compound & symmetry & system & theory & result \\
\hline
InRu$_{3}$ & Pmmn & (001) surface & ML-r2SCAN meta-GGA & ΔE_H* (r2SCAN) -0.36 eV \\
AlSiTe & R$\bar{3}$m & - & ML-r2SCAN+rVV10 & m$_{h}$* 0.41 mₑ \\